Estimates for ideal, clean interfaces

R-3m HgIn(10-14) on C2/c Ba2ZnO3(001)
functional: estimated r2SCAN+rVV10
remark: this method failed a lab check: work of separation
separation work: 0.91 J m-2

lead (111)/nickel subsulfide (10-11)
functional: estimated r2SCAN+rVV10
separation work: 1.17 J m-2

zirconium monogermanide (001)/indium (110)
functional: estimated r2SCAN+rVV10
separation work: 1.47 J m-2

cubic tantalum nitride (100)/calcium (110)
functional: estimated r2SCAN+rVV10
separation work: 1.47 J m-2